| formula | symmetry | method | result |
|---|---|---|---|
| Fe<sub>6</sub>Rh<sub>5</sub>Pt | P2/m, #10 | ML-r2SCAN | imaginary part of the dielectric constant at a wavelength of 633 nm 29 |
| Sc2Mg8Ga | P4/mmm | ML-r2SCAN | CIE L* 83 |
| Cs<sub>2</sub>RhOCl<sub>5</sub> | Cmcm, #63 | ML-r²SCAN+rVV10 shifted to the HSE06 gap | birefringence Δn at 589 nm 0.11 |
| Sb<sub>2</sub>O<sub>3</sub> | Pnma, #62 | ML-r²SCAN+rVV10 and r²SCAN | wavenumber of the most intense infrared band 273 cm^-1 |
| MgNb<sub>5</sub>C<sub>6</sub> | C2/m, #12 | ML-r2SCAN | imaginary part of the dielectric constant at a wavelength of 633 nm 13 |
| V<sub>2</sub>Si<sub>3</sub> | P-4c2, #116 | ML-r2SCAN | maximum atomic magnetic moment μ<sub>max</sub> 0.4 μ_B |
| La<sub>3</sub>Sc<sub>21</sub>Ag<sub>8</sub>Se<sub>35</sub>O<sub>5</sub> | Pnma, #62 | ML-r2SCAN | r2SCAN gap without SOC 1.2 eV |
| YLu<sub>2</sub>Bi<sub>3</sub>Se<sub>6</sub> | P4/nmm, #129 | ML-r²SCAN+rVV10 | predicted band gap with SOC 0.0 eV |
| K2NaInF6 | P213 | ML-HSE06 | predicted minimum direct band gap 7.8 eV |
| C<sub>5</sub>H<sub>10</sub>ClNO | P2<sub>1</sub>2<sub>1</sub>2<sub>1</sub>, #19 | ML-r²SCAN+rVV10 | density-of-states mass of conduction electrons 7 m₀ |
| Hf<sub>2</sub>Sc<sub>4</sub>SiTe<sub>5</sub>Se<sub>3</sub> | P6<sub>3</sub>mc, #186 | ML-r2SCAN | optical dielectric constant (real part, 633 nm) 7 |
| Sr<sub>3</sub>(AsO<sub>4</sub>)<sub>2</sub> | P2<sub>1</sub>/c, #14 | ML-r2SCAN | predicted minimum direct band gap 4.7 eV |